Learned estimates of DFT results for materials that may not exist (not simulated directly):

ML-r²SCAN+rVV10 run on amorphous 58.5Al2O3·30.5HfO2·11Ta2O5 (remark: a learned potential made the glass) finished: average cation coordination number = 5.1
ML-r²SCAN+rVV10 run on amorphous Ti56Cr32Mg12 oxide (remark: a learned potential made the glass) finished: average cation coordination number = 5.3
ML-r²SCAN+rVV10 run on amorphous Ti53Pb47 oxide (remark: a learned potential made the glass) finished: average cation coordination number = 5.4
ML-r²SCAN+rVV10 run on a-Mg0.68La0.28Ca0.04O0.668N0.314 (remark: a learned potential made the glass) finished: average cation coordination number = 4.8
ML-r²SCAN+rVV10 run on a-Zr0.9La0.1O1.593N0.238 (remark: a learned potential made the glass) finished: average cation coordination number = 6.4
ML-r²SCAN+rVV10 run on amorphous 70ZrO2·14HfO2·9SiO2·7BaO (remark: a learned potential made the glass) finished: average cation coordination number = 6.4
ML-r²SCAN+rVV10 run on amorphous Ta38Si35Ge27 oxide (remark: a learned potential made the glass) finished: average cation coordination number = 4.5
ML-r²SCAN+rVV10 run on amorphous 46.4ZrO2·43.1SiO2·10.5P2O5 (remark: a learned potential made the glass) finished: average cation coordination number = 4.8